Estimates for ideal, clean interfaces

crystal  functional  remark  work of separation [J/m2]
Li(110) (Im-3m) on top of TiSi2(001) (Cmcm)  estimated r²SCAN+rVV10  -  1.91
Fm-3m Rh(110) on I4/mcm TlInSe2(100)  estimated r²SCAN+rVV10  this method failed a lab check: work of separation  1.8